formula, theory, remark, hole barrier from the first layer into the second [eV]
In0.875Ga0.125As/AlAs0.125Sb0.875 on InP(110), ML-HSE06+SOC, this method failed a lab check, -0.25
In₀.₁₂₅Al₀.₆₂₅Ga₀.₂₅As₀.₃₁₂₅Sb₀.₆₈₇₅/In₀.₄₃₇₅Al₀.₅₆₂₅As interface on a (001) InAs₀.₅P₀.₅ substrate, ML-HSE06+SOC, this method failed a lab check, 0.51
In₀.₃₁₂₅Al₀.₀₆₂₅Ga₀.₆₂₅As₀.₆₈₇₅Sb₀.₃₁₂₅/In₀.₅Ga₀.₅As interface on a (001) In₀.₂₅Ga₀.₇₅As substrate, ML-HSE06+SOC, this method failed a lab check, 0.37
AlP0.5Sb0.5/ZnTe on AlP(001), ML-HSE06+SOC, this method failed a lab check, -0.22
In0.875Ga0.125As0.4375P0.5625/In0.5Ga0.5As0.8125P0.1875 on GaSb(001), ML-HSE06+SOC, this method failed a lab check, -0.21
GaP₀.₉₃₇₅Sb₀.₀₆₂₅/Al₀.₈₇₅Ga₀.₁₂₅As₀.₈₁₂₅P₀.₁₈₇₅ interface on a (001) ZnS₀.₄₃₇₅Te₀.₅₆₂₅ substrate, ML-HSE06+SOC, this method failed a lab check, 0.41
In₀.₈₁₂₅Ga₀.₁₈₇₅As₀.₈₁₂₅Sb₀.₁₈₇₅/In₀.₂₅Al₀.₇₅P interface on a (110) GaAs substrate, ML-HSE06+SOC, this method failed a lab check, 1.44
Si0.25Ge0.75/Al0.6875Ga0.3125As0.375P0.625 on GaAs(001), ML-HSE06+SOC, this method failed a lab check, 1.00